Approximate values from a learned model:

1. (100) V₂MoRu surface (Fm-3m): ML-r2SCAN meta-GGA E_ads(O) from r2SCAN -2.6 eV
2. HfNi₂C₂ (P-3m1): ML-r2SCAN meta-GGA predicted band gap 0.0 eV
3. Pt3Sn(111) on NaF(110) (rock salt structure): ML-r²SCAN+rVV10 with HSE06 band edges Schottky barrier to the conduction band 3.9 eV
4. Sr₂ScAlSe₅ (Cmc2₁): ML-r2SCAN meta-GGA static dielectric constant κ 14
5. CuFeSc₂O₅ (P-6m2): ML-HSE06 hybrid DFT electronic contribution to the dielectric constant 4.8
6. (100) CrTaF₆ surface (Fm-3m), from the bulk band edges: ML-HSE06 hybrid DFT E_vac − E_VBM 5.0 eV
7. orthorhombic BaAg₂ (011)/hexagonal indium nitride (10-10): ML-r²SCAN+rVV10 with HSE06 band edges (remark: this method failed a lab check) Schottky barrier to the conduction band -0.7 eV
8. Be3Zr2O7 (P-421m), (111) surface: ML-r2SCAN meta-GGA surface energy γ 1.3 J/m^2